ML estimates for known or invented materials (not simulated directly)

ML-DFT-r2SCAN gives ThTiInPd5 in Fm-3m a bulk modulus K of 146 GPa.

ML-r2SCAN+rVV10 gives MAX-phase Ti2AlN(0001) deposited on LaPt(010) (Cmcm) (remark: this method failed a lab check) a work of interfacial separation of 2.64 J/m2.